Q: What does ML-r²SCAN give for Hf4Mn2V10Pt3Rh2 [R-3m, #166]?
A: The ρ(300 K) is 66 micro-ohm cm.

Q: What does ML-r²SCAN give for AuZn2 [I4/mmm, #139]?
A: The ρ(300 K) is 7.7 micro-ohm cm.

Task: estimate the ML-r²SCAN result for Ba8Na3Ge8Pt [Pmm2, #25].
Answer: ρ(300 K) 152 micro-ohm cm

Task: estimate the ML-r²SCAN result for Ni4AlSi [C2/m, #12].
Answer: ρ(300 K) 9.4 micro-ohm cm